Estimates, from a fitted model

> what's the room-temperature ML-estimated longitudinal speed of sound of TmMnSi₂?
5.4 km·s⁻¹

Table 1. Selected properties of Ga2Zn2Se5. ML-estimated thermal conductivity λ: 4.7 W/(m K)

Lab notebook, p. 12: Al₀.₆₄In₀.₀₇₈Sc₀.₀₅₂Ga₀.₂₃N, ML-estimated optical dielectric constant = 4.5

The ML-estimated band gap of R-3 Be2Si0.1Ge0.9O4 takes the value 7.00 eV.

Sc₀.₅₇Al₀.₄₃N, ML-estimated C_11: 320 GPa (RT)

Reminder to self: ML-estimated Poisson ratio of BaSm₄Se₅O₁₇ = 0.27.

Specification: ML-estimated band gap energy of MoTeS₄, 1.48 eV

Just to confirm, the room-temperature ML-estimated band-gap energy of BeSe₀.₄₃S₀.₅₇ (No. 216) is 3.71 eV.

Product: Cs₃Tm₃O₁₀
ML-estimated band gap: 3.36 eV

One useful number: AlGePt₃ has an ML-estimated thermal conductivity κ of 6.2 W m⁻¹ K⁻¹.

The reference value for the ML-estimated volume per atom of NdRuGe is 20.2 Å³.

Importantly, the ML-estimated band-gap energy of B2WO6 is 3.54 eV.

In Si0.98Ge0.02B6 [Pm-3m] the ML-estimated volume per atom is 9.7 Å³ at room temperature.

Lab notebook, p. 12: Al₀.₆₄C₀.₁₃Fe₀.₁₃₈Mn₀.₀₉₂N, ML-estimated fundamental gap = 2.78 eV

pretty sure the ML-estimated elastic constant C44 of PdCuSb is 29 GPa

The ML-estimated hardness shown by Li₂₃B₆ is 0.92 GPa.